Surrogate-model predictions

* 2H-tungsten diselenide, Te-F pair (Te(Se)–F(Se)): surrogate HSE06 binding energy (F(Se)^-1 + Te(Se)^0 -> (F(Se)-Te(Se))^-1, positive = bound) 0.34 eV
* InGaZnO4 (IGZO) in #10, defect pair of an interstitial vanadium atom and a P atom occupying a Ga lattice site, chemically ordered alloy: surrogate HSE06 binding energy (neutral pair from neutral constituents, positive = bound) 1.08 eV
* c-indium(III) oxide, vacancy-Sc pair (V(O)–Sc(In)): ML-estimated HSE06 binding energy (Fermi level at the host's own trapped hole's level, positive = bound) -0.15 eV
* tetragonal germania, N-Mg pair (N(O)–Mg(Ge)): estimated HSE06 binding energy (neutral pair from neutral constituents, positive = bound) 1.1 eV
* monoclinic hafnia, Sc-Be pair (Sc(Hf)–Be(Hf)): surrogate HSE06 binding energy (Be(Hf)^-2 + Sc(Hf)^-1 -> (Be(Hf)-Sc(Hf))^-3, positive = bound) -0.24 eV
* AlN (aluminum nitride), Si-As pair (Si(Al)–As(N)): ML-predicted HSE06 binding energy (Fermi energy at the conduction band edge, positive = bound) 1.28 eV
* α-quartz SiO2 in P3221, Ga on Si's site next to Y on Si's site: estimated HSE06 binding energy (Fermi energy at the valence band edge, positive = bound) 1.13 eV
* alpha-Al2O3 in R-3c, Fe on Al's site next to Zr on Al's site: estimated HSE06 binding energy (neutral pair from neutral constituents, positive = bound) 2.9 eV
* InP (indium phosphide), Re-N pair (Re(In)–N(P)): surrogate HSE06 binding energy (N(P)^0 + Re(In)^0 -> (N(P)-Re(In))^0, positive = bound) 0.22 eV
* GaN (gallium nitride), Se-Li pair (Se(N)–Li(Ga)): ML-predicted HSE06 binding energy (Li(Ga)^-1 + Se(N)^+1 -> (Li(Ga)-Se(N))^0, positive = bound) 1.43 eV
* β-silicon nitride, Be-C pair (Be(i)–C(N)): surrogate HSE06 binding energy (C(N)^-1 + Be(i)^0 -> (C(N)-Be(i))^-1, positive = bound) 0.43 eV
* cassiterite (tin dioxide), Fe-Ti pair (Fe(i)–Ti(Sn)): ML-HSE06 binding energy (neutral pair from neutral constituents, positive = bound) 0.27 eV
* zinc-blende CdTe in F-43m, S on Te's site next to a vacancy of Cd: surrogate HSE06 binding energy (Fermi energy at mid-gap, positive = bound) 0.14 eV
* HfSiO4 (hafnium silicate) in #141, Na-Mo pair (Na(Hf)–Mo(Hf)): ML-estimated HSE06 binding energy (Mo(Hf)^+2 + Na(Hf)^-1 -> (Mo(Hf)-Na(Hf))^+1, positive = bound) 0.8 eV
* Si (silicon), F-Sc pair (F(i)–Sc(Si)): ML-estimated HSE06 binding energy (Fermi energy at mid-gap, positive = bound) 1.28 eV
* ceria (cerium dioxide) in #225, Ga-As pair (Ga(O)–As(O)): ML-HSE06 binding energy (As(O)^+3 + Ga(O)^+5 -> (As(O)-Ga(O))^+8, positive = bound) -1.06 eV
* monoclinic gallium(III) oxide, Zn-La pair (Zn(Ga)–La(Ga)): ML-estimated HSE06 binding energy (Fermi level at the host's own trapped hole's level, positive = bound) 0.05 eV
* zinc-blende GaAs in F-43m, Al on Ga's site next to Ga on As's site: ML-estimated HSE06 binding energy (Al(Ga)^0 + Ga(As)^-1 -> (Al(Ga)-Ga(As))^-1, positive = bound) 0.1 eV
* sinoite (disilicon dinitride oxide), vacancy-Mg pair (V(O)–Mg(Si)): ML-predicted HSE06 binding energy (Fermi energy at the conduction band edge, positive = bound) -0.36 eV
* diamond (carbon), Sb-As pair (Sb(C)–As(C)): estimated HSE06 binding energy (As(C)^0 + Sb(C)^+1 -> (As(C)-Sb(C))^+1, positive = bound) -1.84 eV
* Ge (germanium), Zr-Te pair (Zr(Ge)–Te(Ge)): ML-estimated HSE06 binding energy (Te(Ge)^+2 + Zr(Ge)^0 + 2 e⁻ -> (Te(Ge)-Zr(Ge))^0, positive = bound) 0.34 eV
* CaF2 (calcium fluoride) in #225, Sc-Mn pair (Sc(Ca)–Mn(Ca)): ML-estimated HSE06 binding energy (neutral pair from neutral constituents, positive = bound) 1.73 eV
* m-zirconium dioxide, P-In pair (P(Zr)–In(Zr)): surrogate HSE06 binding energy (In(Zr)^-1 + P(Zr)^-1 -> (In(Zr)-P(Zr))^-2, positive = bound) 0.07 eV
* ordered Hf0.5Zr0.5O2 in #7, La-Ga pair (La(Hf)–Ga(Hf)), chemically ordered alloy: surrogate HSE06 binding energy (Ga(Hf)^-1 + La(Hf)^-1 -> (Ga(Hf)-La(Hf))^-2, positive = bound) 0.13 eV
* cubic boron arsenide in #216, Li-Be pair (Li(i)–Be(B)): surrogate HSE06 binding energy (Be(B)^-1 + Li(i)^+1 -> (Be(B)-Li(i))^0, positive = bound) 0.71 eV
* 4H-silicon carbide, Pd-F pair (Pd(Si)–F(C)): ML-estimated HSE06 binding energy (neutral pair from neutral constituents, positive = bound) 4.36 eV
* 2H-MoS2 in P63/mmc, Zr on Mo's site next to interstitial Co: ML-predicted HSE06 binding energy (Zr(Mo)^-2 + Co(i)^+1 -> (Zr(Mo)-Co(i))^-1, positive = bound) 0.98 eV
* hexagonal lanthana, Mg-C pair (Mg(La)–C(O)): surrogate HSE06 binding energy (neutral pair from neutral constituents, positive = bound) 3.2 eV
* h-boron nitride in #194, Cl-Sb pair (Cl(i)–Sb(B)): ML-estimated HSE06 binding energy (neutral pair from neutral constituents, positive = bound) 1.61 eV